At the ML-r2SCAN meta-GGA level, AlGaSc2C [P4/mmm] shows a bare Drude plasma energy of 2.42 eV.
At the ML-r²SCAN+rVV10 level, GaYAs2 [P2_1/c] shows an estimated direct band gap of 0.68 eV.
According to ML-r2SCAN meta-GGA, RbHf2As [P2_1/m] has a solar absorptance of an opaque sample of 58.6 %.
At the ML-r²SCAN+U shifted to the HSE06 gap level, Ni6Br5OF5 [P21] shows a refractive-index anisotropy at 589 nm of 0.119.
At the ML-r²SCAN and PBEsol+U level, ZnCu2TeSe4 [I-42m] shows an elastic modulus c13 of 49 GPa.
According to ML-r²SCAN+rVV10, Ta2AuSe3 [Pmm2] has a reflectance at the dip of 33.7 %.
According to ML-r²SCAN+rVV10, Ni2TaSe2S [P2_1/m] has a crystallographic density Dx of 7.27 g/cm^3.
According to ML-r²SCAN+U shifted to the HSE06 gap, CaAs3O8 [C2/m] has an ideal solar cell efficiency for a 0.5 μm thick absorber with direct absorption only of 0.1 %.